| Formula | Space group | System | Theory | Surface energy [J/m²] |
|---|---|---|---|---|
| CuLa | Cmcm, orthorhombic | (0 1 0) face | ML-r²SCAN | 0.70 |
| LaAuSb2 | P4/nmm | (111) surface | ML-r²SCAN+rVV10 | 0.90 |